| formula | space group | functional | remark | result |
|---|---|---|---|---|
| Zn$_{0.25}$Mg$_{0.75}$S$_{0.4375}$Te$_{0.5625}$/ZnTe heterojunction on a (001) GaAs substrate | - | ML-HSE06 + SOC | this method failed a lab check | ΔE$_{c}$ (ZnTe relative to Zn$_{0.25}$Mg$_{0.75}$S$_{0.4375}$Te$_{0.5625}$) 0.26 eV |
| fcc Pt (100) contact on cubic CaO (100) | - | ML-r²SCAN+rVV10 with HSE06 band edges | this method failed a lab check | n-SBH 2.88 eV |
| CaAl$_{3}$NOF$_{12}$ | R3m, no. 160 | ML-r²SCAN+rVV10 | - | hole mass 20.2 m₀ |
| amorphous SiO2/HfO2 with an oxide layer of 50% Sr and 50% Pr | - | ML-r2SCAN | a learned potential made the glass; this method failed a lab check; the HfO2 is largely crystalline | ΔVt -0.937 V |